Machine-learning estimates, not calculations

Calculations on a complex of a substitutional lutetium impurity at the hafnium site and the hafnium vacancy in baddeleyite-type HfO<sub>2</sub> with ML-HSE06 yield a binding energy (positive if they attract) (Lu_Hf(-1) + v_Hf(-2) → Lu_Hf–v_Hf(-3)) of -0.02 eV.
With surrogate HSE06, we obtain for interstitial Na next to interstitial vanadium (V, which isn't a vacancy) in α-quartz SiO2 [P3221] a binding energy (positive if they attract) (Na_i(-1) + vanadium_i(0) → Na_i–vanadium_i(-1)) of 1.18 eV.
Calculations on Si on B's site next to Zr on B's site in cubic BAs [F-43m] with surrogate HSE06 yield a binding energy (positive if they attract) (Si_B(+1) + Zr_B(+1) → Si_B–Zr_B(+2)) of -0.38 eV.
With ML-HSE06, we obtain for a complex of a substitutional tellurium impurity at the nitrogen site and a substitutional yttrium impurity at the gallium site in wurtzite GaN [P6<sub>3</sub>mc] a binding energy (positive if they attract) (between neutral defects) of -0.02 eV.
With ML-HSE06, we obtain for Ba on La's site next to Se on O's site in rhombohedral LaAlO3 [R-3c] a binding energy (positive if they attract) (between neutral defects) of 1.13 eV.
With ML-HSE06, we obtain for a complex of a substitutional phosphorus impurity at the yttrium site and the fluorine interstitial in bixbyite Y<sub>2</sub>O<sub>3</sub> a binding energy (positive if they attract) (P_Y(+2) + F_i(-1) → P_Y–F_i(+1)) of 1.01 eV.
With surrogate HSE06, we obtain for a complex of a substitutional gallium impurity at the nitrogen site and the boron vacancy in zinc-blende BN a binding energy (positive if they attract) (Ga_N(0) + v_B(-2) → Ga_N–v_B(-2)) of 4.97 eV.
Calculations on a complex of a substitutional aluminum impurity at the hafnium site and a substitutional calcium impurity at the zirconium site in HfZrO<sub>4</sub> [Pc] (an ordered alloy) with ML-HSE06 yield a binding energy (positive if they attract) (Al_Hf(-1) + Ca_Zr(-2) → Al_Hf–Ca_Zr(-3)) of -0.07 eV.
Calculations on a complex of a substitutional silver impurity at the gallium site and a substitutional aluminum impurity at the gallium site in zinc-blende GaSb [F-43m] with surrogate HSE06 yield a binding energy (positive if they attract) (between neutral defects) of 0.04 eV.
Calculations on a complex of a substitutional gallium impurity at the aluminum site and a substitutional manganese impurity at the aluminum site in wurtzite AlN with surrogate HSE06 yield a binding energy (positive if they attract) (Ga_Al(0) + Mn_Al(+2) → Ga_Al–Mn_Al(+2)) of -0.01 eV.
Calculations on a complex of a substitutional iron impurity at the lanthanum site and the fluorine interstitial in A-La<sub>2</sub>O<sub>3</sub> with ML-estimated HSE06 yield a binding energy (positive if they attract) (between neutral defects) of 0.62 eV.
With ML-HSE06, we obtain for a complex of a substitutional carbon impurity at the gallium site and the gallium self-interstitial in zinc-blende GaAs a binding energy (positive if they attract) (between neutral defects) of 2.48 eV.
With ML-predicted HSE06, we obtain for a complex of a substitutional niobium impurity at the indium site and a substitutional selenium impurity at the phosphorus site in ZB InP a binding energy (positive if they attract) (Nb_In(0) + Se_P(+1) → Nb_In–Se_P(+1)) of 0.31 eV.
With ML-predicted HSE06, we obtain for a complex of a substitutional zirconium impurity at the germanium site and the silicon vacancy in zinc-blende SiGe (an ordered alloy) a binding energy (positive if they attract) (Zr_Ge(0) + v_Si(0) → Zr_Ge–v_Si(0)) of 1.08 eV.
Calculations on Ca on Zr's site next to Sn on Zr's site in monoclinic ZrO2 [P21/c] with ML-predicted HSE06 yield a binding energy (positive if they attract) (between neutral defects) of 0.41 eV.
Calculations on a complex of a substitutional arsenic impurity at the fluorine site and a substitutional sulfur impurity at the fluorine site in CaF<sub>2</sub> [Fm-3m] with ML-predicted HSE06 yield a binding energy (positive if they attract) (As_F(0) + S_F(+1) → As_F–S_F(+1)) of 3.72 eV.
With ML-predicted HSE06, we obtain for a complex of a substitutional beryllium impurity at the germanium site and a substitutional hafnium impurity at the germanium site in rutile GeO<sub>2</sub> [P4<sub>2</sub>/mnm] a binding energy (positive if they attract) (between neutral defects) of 0.45 eV.
Calculations on a complex of tin on the oxygen site and a substitutional tantalum impurity at the tin site in tetragonal rutile SnO<sub>2</sub> with ML-estimated HSE06 yield a binding energy (positive if they attract) (Sn_O(+6) + Ta_Sn(+1) → Sn_O–Ta_Sn(+7)) of -1.32 eV.
Calculations on a complex of substitutional tellurium and the cobalt interstitial in diamond cubic Si with ML-predicted HSE06 yield a binding energy (positive if they attract) (Te_Si(0) + Co_i(0) → Te_Si–Co_i(0)) of 0.45 eV.
Calculations on a complex of a substitutional bromine impurity at the oxygen site and a substitutional scandium impurity at the indium site in InGaZnO<sub>4</sub> [P2/m] (an ordered alloy) with ML-predicted HSE06 yield a binding energy (positive if they attract) (Fermi level at the valence band's top) of 0.21 eV.
With ML-estimated HSE06, we obtain for a complex of a substitutional molybdenum impurity at the silicon site and the zirconium vacancy in zircon-type ZrSiO<sub>4</sub> a binding energy (positive if they attract) (Mo_Si(+2) + v_Zr(-1) → Mo_Si–v_Zr(+1)) of 1.72 eV.
Calculations on a complex of substitutional nitrogen and the fluorine interstitial in diamond-cubic Ge [Fd-3m] with ML-estimated HSE06 yield a binding energy (positive if they attract) (N_Ge(+1) + F_i(-1) → N_Ge–F_i(0)) of 1.13 eV.
Calculations on Si on Ga's site next to Zr on Ga's site in CuAu-I ordered InGaAs2 [P-4m2] (an ordered alloy) with ML-estimated HSE06 yield a binding energy (positive if they attract) (Si_Ga(+1) + Zr_Ga(+1) → Si_Ga–Zr_Ga(+2)) of -0.25 eV.
Calculations on a complex of a substitutional nitrogen impurity at the oxygen site and the copper vacancy in cuprite (Cu<sub>2</sub>O) with ML-HSE06 yield a binding energy (positive if they attract) (N_O(0) + v_Cu(-1) → N_O–v_Cu(-1)) of 0.35 eV.
Calculations on a complex of a substitutional tellurium impurity at the silicon site and the sodium interstitial in 3C-SiC with surrogate HSE06 yield a binding energy (positive if they attract) (between neutral defects) of -0.29 eV.
With ML-estimated HSE06, we obtain for a complex of substitutional boron and the beryllium interstitial in cubic diamond (C) a binding energy (positive if they attract) (Fermi level at the conduction band's bottom) of 0.01 eV.
With surrogate HSE06, we obtain for a complex of a substitutional magnesium impurity at the silicon site and the carbon interstitial in sinoite (Si<sub>2</sub>N<sub>2</sub>O) a binding energy (positive if they attract) (Mg_Si(-2) + C_i(+1) → Mg_Si–C_i(-1)) of 2.43 eV.
With surrogate HSE06, we obtain for Sr on W's site next to a vacancy of W in 2H-WSe2 [P63/mmc] a binding energy (positive if they attract) (between neutral defects) of 2.76 eV.
Calculations on a complex of a substitutional carbon impurity at the aluminum site and a substitutional selenium impurity at the oxygen site in theta-Al<sub>2</sub>O<sub>3</sub> [C2/m] with surrogate HSE06 yield a binding energy (positive if they attract) (Fermi level at the conduction band's bottom) of 1.93 eV.
With surrogate HSE06, we obtain for a complex of a substitutional silver impurity at the indium site and a substitutional arsenic impurity at the oxygen site in cubic In<sub>2</sub>O<sub>3</sub> a binding energy (positive if they attract) (Ag_In(-2) + As_O(+3) → Ag_In–As_O(+1)) of 3.54 eV.
Calculations on a complex of a substitutional boron impurity at the zinc site and the hydrogen interstitial in wurtzite ZnO [P6<sub>3</sub>mc] with surrogate HSE06 yield a binding energy (positive if they attract) (between neutral defects) of 0.08 eV.
Calculations on a complex of a substitutional boron impurity at the titanium site and a substitutional tellurium impurity at the oxygen site in anatase TiO<sub>2</sub> [I4<sub>1</sub>/amd] with ML-estimated HSE06 yield a binding energy (positive if they attract) (between neutral defects) of 2.56 eV.